Formula	Symmetry	Theory	Formation energy [eV/atom]
Zr3Sn4Sb2	C2, #5	ML-r²SCAN	-0.48
NaSrAuHgAs2	Pmma, #51	ML-r2SCAN+rVV10	-0.66
C14H4N2O8Mn2	P4_2/mnm, #136	ML-r2SCAN+rVV10	-0.52
Ta3PdAl2C	Fd-3m, #227	ML-r²SCAN	-0.69